Estimated by a model fitted to DFT

[ML-r2SCAN+rVV10] Ir(001)–C(110) (diamond type) interface (remark: this method failed its lab check): ideal work of separation (W_sep) = 4.91 J/m2